# Values estimated by a neural network for possibly hypothetical materials (not first-principles results)

With ML-DFT (r2SCAN), we obtain for the (001) surface of La4AuIn3 in Pmm2 an Ead of N using r²SCAN of -1.52 eV. Calculations on monoclinic Pu₂Nb₂C₃(311̄) surface in C2/m, #12 with ML-RPBE yield an oxygen adsorption energy calculated with the RPBE functional of -2.15 eV. Calculations on orthorhombic Sr₃Sc₃Fe₂(010) surface in Cmcm, #63 with an ML model of the study of adsorption in HSE06+D4 (starting from r²SCAN+rVV10's structures) yield an adsorption energy of oxygen from HSE06 with the D4 dispersion correction of -2.66 eV. Calculations on orthorhombic BaPd₃Mg(100) surface in Imma, #74 with ML-DFT (r2SCAN) yield an Ead of H using r²SCAN of -0.62 eV. Calculations on tetragonal HfPd₁₂Ti₃(114) surface in P4/mmm, #123 with ML-RPBE yield a sulfur adsorption energy calculated with the RPBE functional of -1.84 eV. With ML-RPBE, we obtain for monoclinic Y₃CuZn₃(201) surface in C2/m, #12 an E_ads of OH (RPBE) of -2.07 eV. With ML-BEEF-vdW, on RPBE's structures, we obtain for the (103) surface of TaMoFe in P4/nmm a H adsorption energy (BEEF-vdW) of -0.76 eV. With an ML model of the study of adsorption in HSE06 (starting from r²SCAN+rVV10's structures), we obtain for orthorhombic YInTe₃(021) surface in Cmce, #64 an E_ads of CO (HSE06) of -0.35 eV. Calculations on the (01-12) surface of Sc3Ta5N8 in R-3m with ML-RPBE yield a nitrogen adsorption energy calculated with the RPBE functional of -0.40 eV. Calculations on the (010) surface of Na3NpZr2S6 in C2/m with ML-BEEF-vdW, on RPBE's structures yield an O adsorption energy (BEEF-vdW) of -0.99 eV. With ML-RPBE, we obtain for the (100) surface of LuZnAlO4 in C2/m a hydrogen adsorption energy calculated with the RPBE functional of 1.39 eV. With an ML model of the study of adsorption in HSE06+D4 (starting from r²SCAN's structures), we obtain for orthorhombic La₆Au₅Ga(121) surface in Immm, #71 a NH₃ adsorption energy (HSE06+D4) of -0.88 eV. Calculations on hexagonal Ta₂OP(101̄0) surface in P6₃/mmc, #194 with ML-RPBE yield a nitrogen adsorption energy calculated with the RPBE functional of -1.17 eV. Calculations on trigonal KSc₂₈As₂₄Te₈(112̄1) surface in P3̄m1, #164 with an ML model of the study of adsorption in HSE06 (starting from r²SCAN's structures) yield an E_ads of CO (HSE06) of -0.84 eV. Calculations on the (110) surface of MoGa in Pm-3m with ML-RPBE yield a carbon adsorption energy calculated with the RPBE functional of 2.11 eV. With ML-DFT (r2SCAN), we obtain for orthorhombic V₂Fe₃Pd₃(112) surface in Pmmm, #47 an Ead of N using r²SCAN of -1.44 eV. Calculations on orthorhombic NiZnGa(101) surface in Pmmm, #47 with ML-RPBE yield an E_ads of CO (RPBE) of -1.21 eV. With ML-RPBE, we obtain for cubic MgRh₃(111) surface in Pm3̄m, #221 a sulfur adsorption energy calculated with the RPBE functional of -1.96 eV. Calculations on the (010) surface of Ba3Pd3Ge in Cmcm with ML-DFT (r2SCAN) yield an Ead of F using r²SCAN of -2.80 eV. Calculations on rhombohedral RuIr₃Sn₆S₆(112̄0) surface in R3m, #160 with ML-BEEF-vdW, on RPBE's structures yield a H adsorption energy (BEEF-vdW) of -0.44 eV. With ML-RPBE, we obtain for tetragonal ZnMoO(101) surface in P4/nmm, #129 a nitrogen adsorption energy calculated with the RPBE functional of -0.43 eV. With an ML model of the study of adsorption in HSE06+D4 (starting from r²SCAN+rVV10's structures), we obtain for tetragonal zinc tin phosphide(110) surface in I4̄2d, #122 an adsorption energy of sulfur from HSE06 with the D4 dispersion correction of -0.22 eV. With an ML model of the study of adsorption in HSE06 (starting from r²SCAN+rVV10's structures), we obtain for the (121) surface of W3Cu4Ga4 in Immm an E_ads of CO (HSE06) of -1.98 eV. With an ML model of the study of adsorption in HSE06 (starting from r²SCAN's structures), we obtain for monoclinic UCuZnZrS₄(010) surface in Pc, #7 an E_ads of CO (HSE06) of -0.80 eV.